Surrogate-model predictions

surrogate r²SCAN+rVV10 run on film of ZrS(001) on Ag(100) finished: interfacial work of separation = 1 J m⁻²